Surrogate-model predictions

{"compound": "wurtzite GaN", "space_group": "P63mc", "system": "Sn on Ga's site next to interstitial Cl", "method": "ML-HSE06 hybrid DFT", "remark": "shallow levels aren't counted", "transition level above valence band (+2/+1) [eV]": 1.81}
{"compound": "GaSb-I", "system": "nearest-neighbor O_Sb–V_Ga pair", "method": "ML-HSE06 hybrid DFT", "remark": "shallow levels aren't counted", "transition level above valence band (0/-1) [eV]": 0.1}
{"compound": "HfSiO4", "space_group": "I41/amd", "system": "N on O's site next to interstitial Cu", "method": "ML-HSE06 hybrid DFT", "remark": "shallow levels aren't counted", "transition level above valence band (+3/+2) [eV]": 0.51}
{"compound": "monoclinic ZnGaInO₄", "space_group": "P2/m, #10", "system": "nearest-neighbor Gaᵢ–Naᵢ pair, modeled as an ordered alloy", "method": "ML-predicted HSE06 hybrid DFT", "remark": "shallow levels aren't counted", "transition level above valence band (+2/0) [eV]": 2.96}
{"compound": "Cu2O", "space_group": "Pn-3m", "system": "Ag on Cu's site next to interstitial Ni", "method": "ML-HSE06 hybrid DFT", "remark": "shallow levels aren't counted", "transition level above valence band (+1/0) [eV]": 0.82}
{"compound": "4H-SiC", "system": "substitutional vanadium on the silicon site paired with copper at an interstitial site", "method": "ML-estimated HSE06 hybrid DFT", "remark": "shallow levels aren't counted", "transition level above valence band (+2/+1) [eV]": 0.59}
{"compound": "anatase TiO₂", "system": "nearest-neighbor Mg_Ti–Cuᵢ pair", "method": "ML-HSE06 hybrid DFT", "remark": "shallow levels aren't counted", "transition level above valence band (+3/+2) [eV]": 0.64}
{"compound": "monoclinic ZrHfO₄", "space_group": "Pc, #7", "system": "nearest-neighbor N_O–Sb_Zr pair, modeled as an ordered alloy", "method": "ML-HSE06 hybrid DFT", "remark": "shallow levels aren't counted", "transition level above valence band (+2/0) [eV]": 1.65}
{"compound": "baddeleyite (ZrO₂)", "system": "nearest-neighbor Ga_Zr–Lu_Zr pair", "method": "ML-estimated HSE06 hybrid DFT", "remark": "shallow levels aren't counted", "transition level above valence band (0/-2) [eV]": 1.37}
{"compound": "alpha-quartz GeO₂", "space_group": "P3₁21, #152", "system": "nearest-neighbor V_O–Coᵢ pair", "method": "ML-predicted HSE06 hybrid DFT", "remark": "shallow levels aren't counted", "transition level above valence band (+2/+1) [eV]": 2.52}
{"compound": "alpha-Al₂O₃", "space_group": "R3̄c, #167", "system": "nearest-neighbor Cuᵢ–Oᵢ pair", "method": "ML-HSE06 hybrid DFT", "remark": "shallow levels aren't counted", "transition level above valence band (-1/-3) [eV]": 7.84}
{"compound": "cubic Sc₂O₃", "space_group": "Ia3̄, #206", "system": "nearest-neighbor V_O–Cᵢ pair", "method": "ML-predicted HSE06 hybrid DFT", "remark": "shallow levels aren't counted", "transition level above valence band (+6/+4) [eV]": 1.43}
{"compound": "monoclinic HfO2", "space_group": "P21/c", "system": "C on O's site next to interstitial Be", "method": "estimated HSE06 hybrid DFT", "remark": "shallow levels aren't counted", "transition level above valence band (+8/+6) [eV]": 1.58}
{"compound": "wurtzite ZnO", "system": "nearest-neighbor F_O–Mnᵢ pair", "method": "estimated HSE06 hybrid DFT", "remark": "shallow levels aren't counted", "transition level above valence band (+4/+3) [eV]": 0.14}
{"compound": "wurtzite AlN", "space_group": "P6₃mc, #186", "system": "carbon at an interstitial site paired with vanadium at an interstitial site", "method": "ML-estimated HSE06 hybrid DFT", "remark": "shallow levels aren't counted", "transition level above valence band (+2/+1) [eV]": 1.99}
{"compound": "sinoite (Si₂N₂O)", "system": "nearest-neighbor Beᵢ–Clᵢ pair", "method": "ML-predicted HSE06 hybrid DFT", "remark": "shallow levels aren't counted", "transition level above valence band (+3/+2) [eV]": 0.52}
{"compound": "diamond cubic Si", "system": "nearest-neighbor N_Si–Mnᵢ pair", "method": "ML-HSE06 hybrid DFT", "remark": "shallow levels aren't counted", "transition level above valence band (+1/0) [eV]": 0.54}
{"compound": "zinc-blende AlAs", "space_group": "F4̄3m, #216", "system": "nearest-neighbor Hf_Al–P_Al pair", "method": "ML-HSE06 hybrid DFT", "remark": "shallow levels aren't counted", "transition level above valence band (+3/+2) [eV]": 0.69}
{"compound": "diamond (C)", "system": "nearest-neighbor As_C–In_C pair", "method": "ML-HSE06 hybrid DFT", "remark": "shallow levels aren't counted", "transition level above valence band (+2/+1) [eV]": 0.51}
{"compound": "β-Si₃N₄", "system": "nearest-neighbor C_N–I_N pair", "method": "estimated HSE06 hybrid DFT", "remark": "shallow levels aren't counted", "transition level above valence band (+3/+2) [eV]": 0.31}
{"compound": "beta-Ga2O3", "space_group": "C2/m", "system": "Ag on Ga's site next to Al on Ga's site", "method": "ML-predicted HSE06 hybrid DFT", "remark": "shallow levels aren't counted", "transition level above valence band (0/-1) [eV]": 1.51}
{"compound": "zircon (ZrSiO₄)", "system": "nearest-neighbor Mo_Si–Cᵢ pair", "method": "estimated HSE06 hybrid DFT", "remark": "shallow levels aren't counted", "transition level above valence band (+4/+2) [eV]": 2.13}
{"compound": "A-La₂O₃", "system": "substitutional titanium on the lanthanum site paired with vanadium at an interstitial site", "method": "surrogate HSE06 hybrid DFT", "remark": "shallow levels aren't counted", "transition level above valence band (+4/+3) [eV]": 2.79}
{"compound": "cubic MgO", "space_group": "Fm3̄m, #225", "system": "nearest-neighbor Fᵢ–Liᵢ pair", "method": "estimated HSE06 hybrid DFT", "remark": "shallow levels aren't counted", "transition level above valence band (+1/0) [eV]": 0.73}